ZnInAsTe in Pca21; ML-r²SCAN (remark: without LO-TO splitting); highest optical phonon frequency at Γ: 218 1/cm
Na3ErCl6 in P21/c; ML-r2SCAN and r2SCAN+rVV10; high-frequency dielectric constant: 2.71